ML-r²SCAN predicts that the c-BN(001)–PdTe interface has a γ_int of 4.54 J/m^2.
ML-r²SCAN predicts that the Si(110)–Ti2Pd3 interface has a γ_int of 0.01 J/m^2.
ML-r²SCAN gives the AlGaN2(10-10)–AuGa2 interface a γ_int of 1.37 J/m^2.
ML-r²SCAN gives the AlGaN2(000-1)–Sc3RuC4 interface a γ_int of 0.05 J/m^2.
ML-r²SCAN gives Ir2Si on O-terminated diamond(111) a γ_int of -3.12 J/m^2.
ML-r²SCAN predicts that the Si(110)–ZrH interface has a γ_int of -0.20 J/m^2.
ML-r²SCAN predicts that the Si(110)–YB12 interface, with O segregation has a γ_int of 0.05 J/m^2.
ML-r²SCAN gives the 6H-SiC(0001)–Er3Si5 interface a γ_int of 1.35 J/m^2.
ML-r²SCAN predicts that the InAs(100)–TaRh3 interface has a γ_int of 0.90 J/m^2.
ML-r²SCAN predicts that ZrN on c-BN(110) has a γ_int of 3.66 J/m^2.
ML-r²SCAN predicts that the 3C-SiC(100)–PdCoO2 interface has a γ_int of -2.79 J/m^2.
ML-r²SCAN gives the CdS(0001)–Ta2Co interface a γ_int of 0.17 J/m^2.